These calculated values have been blurred a little, so none is exact

We ran approximate HSE06 on Y substituting for Hf beside a S atom occupying an O site in monoclinic HfO2 (remark: a level of S_O–Y_Hf may be missing) and found that its binding energy of the complex formed via S_O(0) + Y_Hf(-1) → S_O–Y_Hf(-1) is 0.33 eV.
We ran approximate HSE06 on a complex of Be replacing an In atom and a vacancy on the In site in zinc-blende InP (remark: Be_In–v_In(0) can rearrange into a lower defect; the host may rearrange around Be_In–v_In(0); Be_In–v_In can rearrange into a lower defect; v_In(0) can rearrange into a lower defect; the host may rearrange around v_In(0); v_In can rearrange into a lower defect) and found that its charge-conserving binding energy for Be_In(-1) + v_In(0) + h⁺ → Be_In–v_In(0) is 2.35 eV.